Estimates, from a fitted model

ML-estimated thermal conductivity [W/(m K)]
Li2Zn5As8Ge3: 2.41
Sn0.7Ge1.3O4: 28.7
Cd0.01Zn0.99Te: 9.4
CrSiP: 9.3
Sr3InBi2: 0.85
V0.3Ti2.7Bi4O12: 1.30
Cr1.85Si0.15AgS4: 1.42
Y2TaTe4: 0.97
Fe2CrSe2O10: 3.51
CaMg2P2O8 (R-3, rhombohedral): 2.21
Nd2S3O9: 1.90
Fe10Ag9PSe22: 1.68
LiCeGaBr7: 0.65
Er0.4S0.6InAu2: 16.2
CrIO: 5.8
OsH12Hf4O: 7.1
Cs4F12Mg3Sr (R-3m, rhombohedral): 1.36
Ba2Cd3HgSe6: 0.480
CuCr1.54Ge0.46S4 (Fd-3m): 1.64
AuI3: 0.71
GaGeTe3: 1.04
Ge1.007Se0.5S1.5: 3.22
AgIn5O8: 6.6
Ba2Sn: 0.70
EuGaB2PbO7: 3.13
Ce6ZrAgBiO13: 1.45
MnF4 (I4/mmm, tetragonal): 2.70
NaBi2P3O11: 1.62
KSbO2: 2.01
Na2Cd2O3: 3.17
Cd3S2ICl: 0.71
Na2HfGe3S9: 1.12